Machine-learning estimates, not calculations

ML-predicted HSE06 predicts that a nearest-neighbor Cr(i)–N(i) pair in germanium has a binding energy (positive if they attract) (Cr_i(+1) + N_i(-1) → Cr_i–N_i(0)) of 1.55 eV. ML-predicted HSE06 gives a nearest-neighbor Li(i)–O(i) pair in zinc selenide a binding energy (positive if they attract) (Fermi level at the conduction band's bottom) of 0.29 eV. estimated HSE06 predicts that a nearest-neighbor Cd(Y)–Na(Y) pair in cubic yttria has a binding energy (positive if they attract) (Cd_Y(0) + Na_Y(0) → Cd_Y–Na_Y(0)) of 0.97 eV. ML-estimated HSE06 predicts that a nearest-neighbor Si(Ga)–Zr(Ga) pair in gallium nitride has a binding energy (positive if they attract) (Fermi level at the conduction band's bottom) of -0.38 eV. ML-estimated r²SCAN predicts that interstitial vanadium diffusion in rhombohedral lithium tantalate [R3c] (5+ charge state) has a migration barrier of 3.18 eV. surrogate HSE06 predicts that a nearest-neighbor La(In)–Vac(O) pair in monoclinic IGZO [P2/m] (long-range-ordered alloy) has a binding energy (positive if they attract) (La_In(0) + v_O(+2) → La_In–v_O(+2)) of 0.14 eV. ML-HSE06 gives a nearest-neighbor P(O)–Sc(Hf) pair in ferroelectric orthorhombic hafnia (remark: shallow levels aren't counted) a transition level above valence band (+4/+2) of 2.25 eV. ML-HSE06 gives Zn migration by the interstitial mechanism in SiC [F-43m] (3C, charge 0) a migration barrier of 1.6 eV. ML-HSE06 predicts that a nearest-neighbor La(Be)–Sr(Be) pair in wurtzite beryllium oxide has a binding energy (positive if they attract) (La_Be(-1) + Sr_Be(-2) → La_Be–Sr_Be(-3)) of 0.9 eV. surrogate HSE06 gives a nearest-neighbor Pd(Si)–F(i) pair in silicon (remark: shallow levels aren't counted) a transition level above valence band (+1/0) of 0.62 eV. ML-predicted r²SCAN predicts that Se migration by the interstitial mechanism in ZnTe [F-43m] (zinc-blende, charge +1) has a migration barrier of 0.63 eV. ML-estimated HSE06 gives a nearest-neighbor Ag(Ti)–Vac(O) pair in rutile titanium dioxide (remark: shallow levels aren't counted) a transition level above valence band (+1/-1) of 1.06 eV. ML-HSE06 predicts that I on N's site next to Mn on Al's site in wurtzite AlN [P63mc] (remark: shallow levels aren't counted) has a transition level above valence band (0/-1) of 4.96 eV. estimated HSE06 gives C on Zn's site next to Sn on Zn's site in wurtzite ZnO [P63mc] (remark: shallow levels aren't counted) a transition level above valence band (+4/+2) of 1.23 eV. ML-predicted HSE06 gives Ga on C's site next to Mg on C's site in C [Fd-3m] (remark: shallow levels aren't counted) a transition level above valence band (+1/0) of 1.11 eV. ML-estimated HSE06 gives Zr on La's site next to interstitial Cu in hexagonal La2O3 [P-3m1] a binding energy (positive if they attract) (Zr_La(+1) + Cu_i(+2) → Zr_La–Cu_i(+3)) of 0.25 eV. ML-estimated HSE06 gives a nearest-neighbor Ge(La)–Mo(Al) pair in rhombohedral LAO [R-3c] a binding energy (positive if they attract) (Fermi level at the valence band's top) of 0.17 eV. ML-HSE06 predicts that a nearest-neighbor Cu(In)–Mg(In) pair in indium phosphide has a binding energy (positive if they attract) (Cu_In(-1) + Mg_In(-1) → Cu_In–Mg_In(-2)) of -0.16 eV. surrogate HSE06 gives a nearest-neighbor P(Mo)–Zn(Mo) pair in molybdenite (molybdenum disulphide) [P63/mmc] (remark: shallow levels aren't counted) a transition level above valence band (-1/-2) of 0.73 eV. estimated HSE06 gives a nearest-neighbor Vac(As)–Li(i) pair in gallium arsenide a binding energy (positive if they attract) (v_As(-1) + Li_i(+1) + 2 e⁻ → v_As–Li_i(-2)) of 0.98 eV. estimated HSE06 predicts that Na on Al's site next to Zn on Al's site in alpha-Al2O3 [R-3c] has a binding energy (positive if they attract) (between neutral defects) of 0.68 eV. ML-HSE06 gives a nearest-neighbor Si(Zr)–H(i) pair in monoclinic zirconium dioxide [P21/c] a binding energy (positive if they attract) (Fermi level at the conduction band's bottom) of 0.63 eV. ML-estimated HSE06 gives a nearest-neighbor F(i)–H(i) pair in monoclinic HZO [Pc] (long-range-ordered alloy) (remark: shallow levels aren't counted) a transition level above valence band (0/-2) of 4.15 eV. ML-predicted HSE06 predicts that a nearest-neighbor P(Si)–Na(i) pair in β-silicon nitride (remark: shallow levels aren't counted) has a transition level above valence band (+2/0) of 2.91 eV.